| Formula | Symmetry | Theory | Result |
|---|---|---|---|
| holmium orthotantalate | P2/c | ML-r²SCAN | direction-averaged coefficient of linear thermal expansion (CLTE) at 300 K 7 10⁻⁶/K |
| Co3YTe3 | P41 | ML-r²SCAN, quasi-harmonic to first order | α_V/3 at 300 K (r2SCAN) 16 10⁻⁶/K |
| Ta3ZrO6 | R-3 | ML-r²SCAN, quasi-harmonic to first order | α_V/3 at 300 K (r2SCAN) 4 10⁻⁶/K |
| Nd2Si2O7 | Fd-3m | ML-r²SCAN, quasi-harmonic to first order | α_V/3 at 300 K (r2SCAN) 9 10⁻⁶/K |
| Ga7AlN8 | Cm | ML-r²SCAN | direction-averaged coefficient of linear thermal expansion (CLTE) at 300 K 4 10⁻⁶/K |
| NdB2 | P6/mmm | ML-r²SCAN, quasi-harmonic to first order | α_V/3 at 300 K (r2SCAN) 7 10⁻⁶/K |
| elemental cerium | Fm-3m | ML-r²SCAN, quasi-harmonic to first order | α_V/3 at 300 K (r2SCAN) 11 10⁻⁶/K |
| Mg2BaSb2 | P-3m1 | ML-r²SCAN+rVV10, quasi-harmonic to first order | α_V/3 at 300 K (r2SCAN) 12 10⁻⁶/K |
| PdFeZr2 | Fm-3m | ML-r²SCAN | direction-averaged coefficient of linear thermal expansion (CLTE) at 300 K 9 10⁻⁶/K |
| Ti3BN | Pmn21 | ML-r²SCAN, quasi-harmonic to first order | α_V/3 at 300 K (r2SCAN) 6 10⁻⁶/K |
| SrPd3O6 | Cmmm | ML-r²SCAN, quasi-harmonic to first order | α_V/3 at 300 K (r2SCAN) 6 10⁻⁶/K |
| SrZr13ScSi3N9 | P-3m1 | ML-r²SCAN, quasi-harmonic to first order | α_V/3 at 300 K (r2SCAN) 8 10⁻⁶/K |
| Ag5B3 | I4/mcm | ML-r²SCAN | direction-averaged coefficient of linear thermal expansion (CLTE) at 300 K 17 10⁻⁶/K |
| calcium pyroniobate | Pna21 | ML-r²SCAN, quasi-harmonic to first order | α_V/3 at 300 K (r2SCAN) 10 10⁻⁶/K |
| Al2ZnSiN4 | I-42m | ML-r²SCAN+rVV10, quasi-harmonic to first order | α_V/3 at 300 K (r2SCAN) 3 10⁻⁶/K |
| MoTa4C4 | P4/nmm | ML-r²SCAN, quasi-harmonic to first order | α_V/3 at 300 K (r2SCAN) 5 10⁻⁶/K |
| zinc orthogermanate | R-3 | ML-r²SCAN | direction-averaged coefficient of linear thermal expansion (CLTE) at 300 K 1 10⁻⁶/K |
| V4TiSi3 | I4/mcm | ML-r²SCAN, quasi-harmonic to first order | α_V/3 at 300 K (r2SCAN) 8 10⁻⁶/K |
| molybdenum monoarsenide | I41/amd | ML-r²SCAN | direction-averaged coefficient of linear thermal expansion (CLTE) at 300 K 8 10⁻⁶/K |
| Y2Cu2Zn | Immm | ML-r²SCAN | direction-averaged coefficient of linear thermal expansion (CLTE) at 300 K 14 10⁻⁶/K |
| Y3GaO6 | Ia-3 | ML-r²SCAN | direction-averaged coefficient of linear thermal expansion (CLTE) at 300 K 9 10⁻⁶/K |
| YRhB2O6 | R32 | ML-r²SCAN, quasi-harmonic to first order | α_V/3 at 300 K (r2SCAN) 3 10⁻⁶/K |
| Bi2Ag3Ge3P6 | I-43m | ML-r²SCAN | direction-averaged coefficient of linear thermal expansion (CLTE) at 300 K 11 10⁻⁶/K |
| IrBi4Ni4In18 | Pmn21 | ML-r²SCAN, quasi-harmonic to first order | α_V/3 at 300 K (r2SCAN) 15 10⁻⁶/K |